{"compound": "NaSr4Bi3O12", "space_group": "Im-3m", "method": "ML-r2SCAN", "non-SOC r2SCAN band gap [eV]": 1.3}